Surrogate-model predictions

hexagonal Hf₃Al₃C₅(0001) on top of monoclinic MoO₂(100) by ML-r2SCAN+rVV10 -> ideal work of separation (W_sep) 3.02 J/m^2
cubic K₂SnCl₆(110) on top of cubic Li₂Se(110) by ML-r2SCAN+rVV10 -> ideal work of separation (W_sep) 0.3 J/m^2
cubic ZrRh₃(110) on top of hexagonal Tm(0001) by ML-r2SCAN+rVV10 -> ideal work of separation (W_sep) 4.65 J/m^2
orthorhombic PtSi(100) on top of hexagonal MoTe₂(0001) by ML-r2SCAN+rVV10 (remark: this method failed a lab check: work of separation) -> ideal work of separation (W_sep) 0.63 J/m^2
orthorhombic GeS(100) on top of orthorhombic Te₂SO₇(110) by ML-r2SCAN+rVV10 -> ideal work of separation (W_sep) 0.32 J/m^2
Cmcm AgCuS(100) on Pnma SnSe(100) by ML-r2SCAN+rVV10 -> ideal work of separation (W_sep) 0.32 J/m^2
rhombohedral CuRhO₂(101̄4) on top of orthorhombic Ba₂ZnBi₂(011) by ML-r2SCAN+rVV10 -> ideal work of separation (W_sep) 2.31 J/m^2
rutile-type RuO₂(110) on top of wurtzite-stannite Cu₂MgSiS₄(010) by ML-r2SCAN+rVV10 (remark: this method failed a lab check: work of separation) -> ideal work of separation (W_sep) 1.07 J/m^2